Nb₃Ir contact to InGaP₂(001) by ML-r²SCAN with HSE06 band edges (remark: this method failed a lab check) => n-SBH 0.74 eV
InCd₂AsI₄ (space group P2/m), temperature: 300 by ML-r²SCAN+rVV10 => κL (avg., isotopically pure, 300 K, r2SCAN-BTE) 0.63 W/m·K